# Neural-network predictions for materials that may not exist (not calculations)

CuPdPO6 in C2/c, no. 15; ML-r2SCAN+U; phonon free energy F_ph(50 K): 83.3 meV atom⁻¹
LaPtZnCo2 in P4/nmm, no. 129; ML-DFT-r2SCAN; imaginary part of the interband dielectric function at 5 eV: 7.17
La5Au4Ga in P4/mmm, no. 123; ML-DFT-r2SCAN; estimated band gap including spin-orbit coupling: 0.00 eV
Y3CuAl4 in Pmmn, no. 59; ML-DFT-r2SCAN; lowest of the three principal unscreened plasma energies: 2.16 eV
Cu4B3AlSe8 in C2, no. 5; ML-DFT-r2SCAN; Fröhlich coupling constant α for electrons: 0.170
LaOs4Sb12 in Im-3; ML-DFT-r2SCAN; imaginary part of the interband dielectric function at 1 eV: 6.0
KYbS2 in R-3m, no. 166, for T = 300 K; ML-DFT-r2SCAN; upper cut-off frequency enclosing 50% of the integrated spectral thermal conductivity κ(ω): 64.8 cm-1
CuHgO2 in P3m1, no. 156; ML-DFT-HSE06; n_max − n_min: 0.331